Surrogate-model predictions for possibly hypothetical materials.

β-Al0.5Ga1.5O3/β-Al1.25Ga0.75O3 on β-Al0.5In0.5GaO3(001) was studied in an ML model of a dielectric-dependent hybrid+SOC (remark: this method failed a lab check), where its hole barrier from the first layer into the second equals 0.2 eV. the junction between silver niobate and lanthanum scandate, pseudomorphic on KTaO₃(001) was studied in an ML model of a dielectric-dependent hybrid+SOC (remark: this method failed a lab check), where its hole barrier from the first layer into the second equals 0.8 eV. Within an ML model of a dielectric-dependent hybrid+SOC, the junction between SrTi₀.₇₅Zr₀.₂₅O₃ and silver tantalate, pseudomorphic on YLuO₃(001) (remark: this method failed a lab check) is found to have a hole barrier from the first layer into the second of -0.4 eV. β-Al1.5Ga0.5O3/β-Al1.25In0.25Ga0.5O3 on β-Al0.25Ga1.75O3(−201) was studied in an ML model of a dielectric-dependent hybrid+SOC (remark: this method failed a lab check), where its hole barrier from the first layer into the second equals -0.3 eV. the junction between β-Ga₁.₇₅In₀.₂₅O₃ and β-Al₀.₇₅In₀.₅Ga₀.₇₅O₃, pseudomorphic on β-Al₀.₂₅Ga₁.₇₅O₃(010) was studied in an ML model of a dielectric-dependent hybrid+SOC (remark: this method failed a lab check), where its hole barrier from the first layer into the second equals -0.1 eV. Within an ML model of a dielectric-dependent hybrid+SOC, BaSn0.5Ge0.5O3/LaScO3 on LaScO3(001) (remark: this method failed a lab check) is found to have a hole barrier from the first layer into the second of -0.2 eV. Within an ML model of a dielectric-dependent hybrid+SOC, the junction between β-Al₀.₅In₀.₂₅Ga₁.₂₅O₃ and β-AlGa₀.₇₅In₀.₂₅O₃, pseudomorphic on β-Al₀.₇₅In₀.₅Ga₀.₇₅O₃(010) (remark: this method failed a lab check) is found to have a hole barrier from the first layer into the second of 0.2 eV. Within an ML model of a dielectric-dependent hybrid+SOC, SrHfO3/CaHfO3 on CaHfO3(001) (remark: this method failed a lab check) is found to have a hole barrier from the first layer into the second of -0.1 eV. β-Ga2O3/β-AlGaO3 on β-In0.25Ga1.75O3(001) was studied in an ML model of a dielectric-dependent hybrid+SOC (remark: this method failed a lab check), where its hole barrier from the first layer into the second equals 0.1 eV. Within an ML model of a dielectric-dependent hybrid+SOC, the junction between β-AlGa₀.₅In₀.₅O₃ and β-Ga₁.₅Al₀.₅O₃, pseudomorphic on β-Al₀.₅In₀.₂₅Ga₁.₂₅O₃(001) (remark: this method failed a lab check) is found to have a hole barrier from the first layer into the second of 0.0 eV. the junction between lead metastannate and potassium niobate, pseudomorphic on KTaO₃(001) was studied in an ML model of a dielectric-dependent hybrid+SOC (remark: this method failed a lab check), where its hole barrier from the first layer into the second equals 0.4 eV. BaTiO3/LaAl0.5Y0.5O3 on LaAl0.5Y0.5O3(001) was studied in an ML model of a dielectric-dependent hybrid+SOC (remark: this method failed a lab check), where its hole barrier from the first layer into the second equals 0.4 eV. the junction between Ca₀.₅Sr₀.₅SnO₃ and PbTi₀.₇₅Sn₀.₂₅O₃, pseudomorphic on SrTiO₃(001) was studied in an ML model of a dielectric-dependent hybrid+SOC (remark: this method failed a lab check), where its hole barrier from the first layer into the second equals -1.8 eV. the junction between strontium stannate and strontium zirconate, pseudomorphic on Ba₀.₅Sr₀.₅Hf₀.₇₅Sn₀.₂₅O₃(001) was studied in an ML model of a dielectric-dependent hybrid+SOC (remark: this method failed a lab check), where its hole barrier from the first layer into the second equals -0.1 eV. β-Al1.25In0.5Ga0.25O3/β-Al1.5In0.5O3 on β-AlGaO3(001) was studied in an ML model of a dielectric-dependent hybrid+SOC (remark: this method failed a lab check), where its hole barrier from the first layer into the second equals 0.2 eV. the junction between potassium tantalate and strontium hafnate, pseudomorphic on SrTiO₃(001) was studied in an ML model of a dielectric-dependent hybrid+SOC (remark: this method failed a lab check), where its hole barrier from the first layer into the second equals 0.1 eV. the junction between SrGe₀.₂₅Sn₀.₇₅O₃ and AgSb₀.₇₅Ta₀.₂₅O₃, pseudomorphic on SrTiO₃(001) was studied in an ML model of a dielectric-dependent hybrid+SOC (remark: this method failed a lab check), where its hole barrier from the first layer into the second equals -0.9 eV. the junction between bismuth scandate and calcium stannate, pseudomorphic on Sr₀.₅Pb₀.₅Sn₀.₂₅Ti₀.₇₅O₃(001) was studied in an ML model of a dielectric-dependent hybrid+SOC (remark: this method failed a lab check), where its hole barrier from the first layer into the second equals 1.6 eV. the junction between β-Ga₂O₃ and β-Ga₁.₇₅Al₀.₂₅O₃, pseudomorphic on β-Al₁.₅In₀.₅O₃(010) was studied in an ML model of a dielectric-dependent hybrid+SOC (remark: this method failed a lab check), where its hole barrier from the first layer into the second equals 0.0 eV. Within an ML model of a dielectric-dependent hybrid+SOC, Sr0.5Pb0.5TiO3/KNbO3 on KTaO3(001) (remark: this method failed a lab check) is found to have a hole barrier from the first layer into the second of 0.9 eV. the junction between SrSn₀.₇₅Hf₀.₂₅O₃ and lead zirconate, pseudomorphic on NaNbO₃(001) was studied in an ML model of a dielectric-dependent hybrid+SOC (remark: this method failed a lab check), where its hole barrier from the first layer into the second equals -1.5 eV. KNbO3/PbTi0.75Ge0.25O3 on NdGaO3(001) was studied in an ML model of a dielectric-dependent hybrid+SOC (remark: this method failed a lab check), where its hole barrier from the first layer into the second equals -1.2 eV. the junction between PbSn₀.₇₅Hf₀.₂₅O₃ and BaTi₀.₇₅Sn₀.₂₅O₃, pseudomorphic on YInO₃(001) was studied in an ML model of a dielectric-dependent hybrid+SOC (remark: this method failed a lab check), where its hole barrier from the first layer into the second equals 0.6 eV. Within an ML model of a dielectric-dependent hybrid+SOC, the junction between Sr₀.₅Ba₀.₅TiO₃ and NaNb₀.₅Ta₀.₅O₃, pseudomorphic on NdGaO₃(001) (remark: this method failed a lab check) is found to have a hole barrier from the first layer into the second of 0.6 eV.